Machine-learning estimates, not calculations

With ML-r²SCAN+rVV10, we obtain for W$_{2}$C (111) deposited on HfSiS (001) an interfacial work of separation of 2 J/m2. With ML-r²SCAN+rVV10, we obtain for Mg$_{2}$Ge (110) deposited on CsBr (110) an interfacial work of separation of 0.5 J/m2. With ML-r²SCAN+rVV10, we obtain for CuAu(101) on Si3N4(10−10) (β-silicon nitride structure) (remark: this method failed its lab check) an interfacial work of separation of 1.5 J/m2. With ML-r²SCAN+rVV10, we obtain for LuTaO$_{4}$ (010) deposited on Zn$_{2}$V$_{2}$O$_{7}$ (110) an interfacial work of separation of 1.6 J/m2. Calculations on IrSi (011) deposited on Pd$_{3}$B (010) with ML-r²SCAN+rVV10 yield an interfacial work of separation of 2.9 J/m2. Calculations on P4/mmm MnAl(001) on I-42d CuGaS2(110) with ML-r²SCAN+rVV10 (remark: this method failed a lab check: work of separation) yield an interfacial work of separation of 1.9 J/m2. Calculations on R-3m B13C2(01-12) on F-43m ZnSe(110) with ML-r²SCAN+rVV10 (remark: this method failed a lab check: work of separation) yield an interfacial work of separation of 1.2 J/m2. With ML-r²SCAN+rVV10, we obtain for TaB (010) deposited on BAsO$_{4}$ (100) (remark: this method failed a lab check: work of separation) an interfacial work of separation of 3.6 J/m2. With ML-r²SCAN+rVV10, we obtain for ZrGeTe$_{4}$ (010) deposited on Ca$_{3}$SnO (110) an interfacial work of separation of 0.9 J/m2. Calculations on Pnma HfSi(001) on C2/c Ta6S(001) with ML-r²SCAN+rVV10 yield an interfacial work of separation of 3.9 J/m2. With ML-r²SCAN+rVV10, we obtain for CrB (021) deposited on Bi$_{2}$O$_{2}$Se (101) (remark: this method failed a lab check: work of separation) an interfacial work of separation of 2.9 J/m2. Calculations on Cr$_{2}$AlC (0001) deposited on Mo$_{5}$Ge$_{3}$ (101) with ML-r²SCAN+rVV10 yield an interfacial work of separation of 5 J/m2. With ML-r²SCAN+rVV10, we obtain for Fm-3m Ir(100) on Cm AlGa3N4(010) [wurtzite (11-20)] (remark: this method failed a lab check: work of separation) an interfacial work of separation of 2.8 J/m2. With ML-r²SCAN+rVV10, we obtain for Ti$_{2}$GaN (10-10) deposited on WSe$_{2}$ (0001) (remark: this method failed a lab check: work of separation) an interfacial work of separation of 0.5 J/m2. With ML-r²SCAN+rVV10, we obtain for bcc W (100) deposited on PrHg (110) an interfacial work of separation of 3.1 J/m2. Calculations on CoGe (100) deposited on ZrSi$_{2}$ (001) with ML-r²SCAN+rVV10 yield an interfacial work of separation of 2.9 J/m2. Calculations on W(110) on Ti-ended Ti2GaC(0001) (211 MAX structure) with ML-r²SCAN+rVV10 (remark: this method has passed no lab check, and failed one on pairs that react) yield an interfacial work of separation of 5.7 J/m2. Calculations on Sc(0001) on RuB2(210) (ruthenium diboride structure) with ML-r²SCAN+rVV10 (remark: this method has passed no lab check, and failed one on pairs that react) yield an interfacial work of separation of 4.4 J/m2. With ML-r²SCAN+rVV10, we obtain for FeNi$_{3}$ (111) deposited on Bi$_{4}$Se$_{3}$ (0001) an interfacial work of separation of 1.7 J/m2. With ML-r²SCAN+rVV10, we obtain for I41/amd TiO2(112) on Cmc21 HfGeTe4(010) an interfacial work of separation of 0.2 J/m2. With ML-r²SCAN+rVV10, we obtain for Ta$_{2}$AlC (0001) deposited on Rh (111) an interfacial work of separation of 6.4 J/m2. Calculations on LaPt$_{2}$ (111) deposited on Ca$_{4}$Bi$_{2}$O (001) with ML-r²SCAN+rVV10 (remark: this method failed a lab check: work of separation) yield an interfacial work of separation of 1.4 J/m2. With ML-r²SCAN+rVV10, we obtain for Os (0001) deposited on SrS (100) (remark: this method failed a lab check: work of separation) an interfacial work of separation of 0.9 J/m2. Calculations on P-3m1 Ta2C(01-11) on R-3m MoB2(10-11) with ML-r²SCAN+rVV10 yield an interfacial work of separation of 4.7 J/m2.